Formula  Symmetry  System  Functional  Remark  Result
body-centered cubic molybdenum  -  (110) slab  ML-r2SCAN  -  adsorption energy of F by r2SCAN -1.5 eV
tetragonal Zr3GeO8(001)/cubic Ge(110) heterointerface, coincidence cell 4  -  -  ML-r2SCAN+rVV10 with HSE06 band edges  -  valence offset (film less substrate) -4.3 eV
orthorhombic LaYO3(100)/orthorhombic PtSi(011)  -  -  ML-r2SCAN+rVV10  this method failed a lab check  work of separation 1.8 J/m²
amorphous Ga47Ti35H18 at 2.864 g/cm³  -  -  ML-r2SCAN+rVV10  a learned potential made the glass  Young's modulus 172 GPa
amorphous hafnium yttrium strontium oxide (Hf0.62Y0.2Sr0.18O1.72)  -  -  ML-r2SCAN+rVV10  a learned potential made the glass  formation energy -3.7 eV/atom
cubic AlAs(111)A/tetragonal AgAlSe2(103) heterointerface  -  -  ML-r2SCAN+rVV10 with HSE06 band edges  -  valence offset (film less substrate) 0.5 eV
amorphous B0.8Si0.2O1.16N0.29 on GaN  -  -  ML-r2SCAN with hybrid band edges  a learned potential made the glass; this method failed a lab check  electron barrier 4.3 eV
a-Te-Si-S-Sb-Ga (16 at.% Si, 12 at.% S, 5 at.% Sb and 4 at.% Ga, balance Te)  -  -  ML-r2SCAN+D3  a learned potential made the glass  formation energy -0.1 eV/atom
Ti3Ga/InGaAs2(110)  -  -  ML-r2SCAN  -  interface energy 0.2 J/m²
SrTiO3/K0.5Na0.5SbO3 heterojunction, coherently strained to (001)-oriented LaGaO3  -  -  an ML model of a dielectric-dependent hybrid + SOC  this method failed a lab check  electron barrier from the first layer into the second -1.9 eV
Mo3S4 on c-BN(001)  -  -  ML-r2SCAN  -  interface energy 4.0 J/m²
Al-terminated LiAlO2(101)–Pb(111) interface  -  -  ML-r2SCAN+rVV10 with HSE06 band edges  -  electron barrier 2.9 eV
monoclinic YAu3O3  No. 5  temp. 300 K  ML-r2SCAN  -  isotopically pure lattice thermal conductivity 3 W/(m K)
Hf4CuSi4/β-Ga2O3(100)  -  -  ML-r2SCAN  -  interface energy -1.9 J/m²
W2B/Si(111), with segregated Te  -  -  ML-r2SCAN with HSE06 band edges  this method failed a lab check  electron barrier 0.3 eV
hexagonal ScTcC2  No. 194  (11-22) slab  ML-r2SCAN  -  surface energy 2.3 J/m²
amorphous Dy2Si2O7 on 4H-SiC  -  -  ML-r2SCAN with hybrid band edges  a learned potential made the glass; this method failed a lab check; 4f levels left out  electron barrier 1.6 eV
hexagonal Bi2Se2S  No. 186  (0001) slab  ML-r2SCAN+rVV10  -  surface energy 0.1 J/m²
tetragonal Zn2ReIr  No. 123  (111) slab  ML-r2SCAN  -  work function 5.0 eV
BaCa2Mn3Si3O12  Pnma  -  ML-r2SCAN+U  -  shear modulus 49 GPa
hexagonal Sr3Mg6Si5  No. 176  V_{Si}, in the growth regime where the defect forms most readily  ML-r2SCAN with HSE06 band edges  further charges may be stable  formation energy with Fermi level in mid gap 1.0 eV
cubic CoSi(110)/γ-Sr2GeSe4(010)  -  -  ML-r2SCAN+rVV10  this method failed a lab check  work of separation 0.7 J/m²
rhombohedral Cd3TaON3  No. 160  -  ML-r2SCAN  without LO-TO splitting  highest zone-center phonon frequency 835 cm⁻¹
Ca3LuAl3N6  P-1  neutral N vacancy, N-rich  ML-r2SCAN  -  formation energy 4.7 eV
orthorhombic K2AuAsTe4  No. 70  -  ML-r2SCAN+rVV10  -  formation energy -0.5 eV per atom
In0.4375Ga0.5625As/AlSb on GaSb(001)  -  -  ML-HSE06 + SOC  this method failed a lab check  electron barrier from the first layer into the second 1.3 eV
amorphous aluminum silicon yttrium oxide (Al0.43Si0.4Y0.17O1.7)  -  -  ML-r2SCAN  a learned potential made the glass  formation energy -3.2 eV/atom
In0.25Ga0.75As0.6875Sb0.3125/GaAs on GaAs(001)  -  -  ML-HSE06 + SOC  this method failed a lab check  electron barrier from the first layer into the second 0.1 eV
hexagonal AlB2(10-12)/fluorite ThO2(110), coincidence cell 2  -  -  ML-r2SCAN+rVV10 with HSE06 band edges  this method failed a lab check  electron barrier 1.8 eV
cubic MgAu(110)/orthorhombic Sr2Ta2O7(010)  -  -  ML-r2SCAN+rVV10  this method failed a lab check  work of separation 0.9 J/m²
hexagonal Sc2B2Cl  No. 194  (30-31) slab  ML-r2SCAN+D4  -  work function 3.3 eV
triclinic K4LiIrSn9  No. 1  V_{K}  ML-r2SCAN with HSE06 band edges  further charges may be stable  transition level above valence band (0/-1) 0.1 eV